Machine-learning estimates, not calculations

The Cd–vacancy pair moving on the C sublattice in diamond-cubic C (q = -2) was studied in ML-estimated r²SCAN, where its migration barrier equals 9.36 eV.
Within ML-predicted HSE06, a P substitutional on O paired with the O vacancy in ZrHfO4 (#7) (ordered alloy structure) (remark: shallow levels aren't counted) is found to have a (3+/+) charge transition level above the VBM of 2.38 eV.